Machine-learning estimates, not calculations

## film of cubic AgBr (100) on trigonal SrZn2As2 (10-11)
estimated r2SCAN+rVV10 results
work of separation (WoS): 0.8 J/m^2

## film of trigonal SiO2 (10-11) on cubic BaSe (100)
estimated r2SCAN+rVV10 results
work of separation (WoS): 1.4 J/m^2